Estimates, from a fitted model

Columns: ML-estimated direct band gap [eV]; ML-estimated melting point T_m [K]; ML-estimated band gap [electron-volts]
Se0.3Sn0.7S (Pnma): 2.18 960 1.78
BeBi2Se4: 1.19 1000 0.74
Co(SiBi)3: 0.45 820 0.34
K3Nb2AgSe12: 1.59 910 1.45
La0.6Nd0.4RhO2.985: 1.62 1900 1.35
CaP12: 1.75 880 1.40
As3Ge3Ir (Cm): 1.07 1200 0.83
Ta0.14Ti0.86N0.5O1.5: 2.49 1800 1.99
BeP2Ag6: 1.19 1100 0.91
TlSmS2 (R3m): 2.82 1600 2.04
Ba3Y4Si4Se3O23: 5.74 1600 5.19
Cr0.1Ni0.9MoS4: 1.11 1100 0.91
RbBaAsS4 (Pnma): 3.03 1000 2.90
MoBrO: 2.19 1200 1.94
SnCSClN: 3.52 520 3.24
HfZnN2 (P4/nmm): 3.23 2000 2.54
Cs2AgBiBr0.77I5.23: 2.02 800 1.96
CdClBr: 5.30 820 5.03
C3N: 2.95 1100 2.83
Cs2AgBiBr2.1I3.9 (Fm-3m): 2.15 810 2.01
CsCl0.85Br0.15: 7.05 900 7.65
Al4GeC4: 2.87 1800 2.25
CN3Sc: 3.86 1300 3.65
Pr3I5C: 0.74 1200 0.61